ML estimates (not first-principles results).

- P-3m1 PtTe2(0001) on P42/mnm TiO2(101): ML-r2SCAN+rVV10 with HSE06 band edges (remark: this method failed a lab check) electron barrier 0.67 eV
- cubic V$_{3}$Ge(100) on top of cubic ZnAl$_{2}$O$_{4}$(110), coincidence cell 2: ML-r2SCAN+rVV10 with HSE06 band edges (remark: this method failed a lab check) electron barrier 2.15 eV